* SrSc2Se4 (P2/m): ML-r²SCAN+rVV10 conduction-band effective mass 0.53 m_e
* Pu$_{3}$ZnCoGe$_{7}$O$_{22}$ (Pm): ML-DFT (r2SCAN) conduction-band effective mass 21.0 m_e
* SrSn(AsO4)2 (R3c): ML-DFT (r2SCAN) conduction-band effective mass 0.42 m_e
* RbTePS$_{3}$ (P2$_{1}$/m): ML-r²SCAN+rVV10 conduction-band effective mass 0.85 m_e
* C$_{3}$H$_{4}$N$_{4}$ (P-1): ML-r²SCAN+rVV10 conduction-band effective mass 5.1 m_e
* K$_{3}$SmMn$_{3}$O$_{3}$(BO$_{4}$)$_{3}$ (P6$_{3}$/m): ML-r²SCAN+U conduction-band effective mass 8.2 m_e
* NaInCr4Se8 (F-43m): ML-DFT (r2SCAN) conduction-band effective mass 0.222 m_e
* Cs2HF3 (P-1): ML-DFT (r2SCAN) conduction-band effective mass 0.50 m_e
* Eu$_{2}$SiSO$_{8}$ (I-4): ML-DFT (r2SCAN) conduction-band effective mass 21.5 m_e
* ZrVO$_{3}$ (Pnma): ML-r²SCAN+U conduction-band effective mass 2.42 m_e
* Cu$_{3}$MnInSnO$_{6}$ (C2): ML-r²SCAN+U conduction-band effective mass 0.42 m_e
* Cu$_{2}$NiF$_{8}$ (Pbcn): ML-r²SCAN+U+rVV10 conduction-band effective mass 2.9 m_e
* ordered Ga$_{0.5}$Al$_{0.5}$SiCN (Pm): ML-DFT (r2SCAN) conduction-band effective mass 0.40 m_e
* C$_{20}$H$_{18}$V$_{4}$O$_{4}$ (P-1): ML-r²SCAN+rVV10 conduction-band effective mass 10.7 m_e
* PaBiSe$_{4}$ (C2/m): ML-r²SCAN+rVV10 conduction-band effective mass 4.4 m_e
* BaV$_{2}$O$_{5}$(OH) (Pm): ML-r²SCAN+U conduction-band effective mass 5.0 m_e